crystal; space group; functional; result
Co2Si4Ni4Pt (100); Fm-3m, cubic; ML-r2SCAN; E_ads(F) from r2SCAN -1.07 eV
YCu6O8 (100); Fm-3m, cubic; an ML model of the study of adsorption in HSE06 (starting from r²SCAN's structures); E_ads of H2O (HSE06) -0.78 eV
Y3Pd4In2 (11-1); C2/m, monoclinic; an ML model of the study of adsorption in HSE06 (starting from r²SCAN's structures); E_ads of OH (HSE06) -1.77 eV
O4C3 (11-20); R3m, rhombohedral; an ML model of the study of adsorption in HSE06+D4 (starting from r²SCAN's structures); ΔE_ads(OH) at the HSE06-D4 level 1.40 eV